Surrogate-model predictions

zinc-blende InP (space group F-43m), Be on In's site next to Ga on P's site / estimated hybrid DFT (HSE06) / pair binding energy (neutral pair from neutral constituents, positive if bound): 1.43 eV
Cu2O (space group Pn-3m), As on Cu's site next to P on O's site / surrogate hybrid DFT (HSE06) / pair binding energy (p-type limit, EF = Ev, positive if bound): 1.15 eV
zinc-blende CdTe (space group F-43m), As on Te's site next to Br on Te's site / ML-hybrid DFT (HSE06) / pair binding energy (EF = Ev + Eg/2, positive if bound): 0.38 eV
ordered Hf0.5Zr0.5O2 (space group Pc), nearest-neighbor C_O–Mn_Zr pair, an ordered alloy / ML-estimated hybrid DFT (HSE06) / pair binding energy ((C_O–Mn_Zr)^{1-} from C_O^{1+} + Mn_Zr^{2-}, positive if bound): 1.85 eV
bixbyite In2O3 (space group Ia-3), Be on In's site next to C on In's site / ML-predicted hybrid DFT (HSE06) / pair binding energy (n-type limit, EF = Ec, positive if bound): 0.89 eV
diamond-cubic Ge (space group Fd-3m), Ga on Ge's site next to interstitial vanadium (V, which isn't a vacancy) / estimated hybrid DFT (HSE06) / pair binding energy ((Ga_Ge–vanadium_i)^{0} from Ga_Ge^{1-} + vanadium_i^{1+}, positive if bound): 0.52 eV
rutile tin(IV) oxide (space group P42/mnm), nearest-neighbor Ga_Sn–Mg_Sn pair / ML-predicted hybrid DFT (HSE06) (remark: shallow levels aren't counted) / transition level ε(2−/3−) measured from the VBM: 2.02 eV
Si2N2O (space group Cmc21), As on N's site next to a vacancy of Si / surrogate hybrid DFT (HSE06) / pair binding energy (n-type limit, EF = Ec, positive if bound): 1.14 eV
AlN (aluminium nitride), nearest-neighbor Fe_Al–Ta_Al pair / surrogate hybrid DFT (HSE06) / pair binding energy (neutral pair from neutral constituents, positive if bound): 2.07 eV
GaN (gallium mononitride), nearest-neighbor As_Ga–Sn_Ga pair / estimated hybrid DFT (HSE06) / pair binding energy (neutral pair from neutral constituents, positive if bound): 0.2 eV
NiSi (nickel monosilicide) (space group Pnma), vacancy-assisted diffusion of substitutional Ag on Ni sites, orthorhombic / ML-estimated DFT (r2SCAN) / migration barrier: 2.46 eV
bromellite (beryllium monoxide), nearest-neighbor Ta_Be–F_i pair / ML-predicted hybrid DFT (HSE06) / pair binding energy ((Ta_Be–F_i)^{1+} from Ta_Be^{2+} + F_i^{1-}, positive if bound): 2.33 eV
SrTiO3 (space group I4/mcm), Cl migration by the interstitial mechanism, tetragonal, charge +3 / estimated DFT (r2SCAN) / migration barrier: 1.52 eV
rhombohedral lanthanum aluminium oxide, nearest-neighbor As_O–B_La pair / surrogate hybrid DFT (HSE06) (remark: shallow levels aren't counted) / transition level ε(7+/5+) measured from the VBM: 0.4 eV
α-quartz silicon(IV) oxide, nearest-neighbor C_O–Sr_Si pair / ML-estimated hybrid DFT (HSE06) (remark: shallow levels aren't counted) / transition level ε(3−/4−) measured from the VBM: 6.8 eV
C (space group Fd-3m), B on C's site next to interstitial K / estimated hybrid DFT (HSE06) / pair binding energy (neutral pair from neutral constituents, positive if bound): 6.54 eV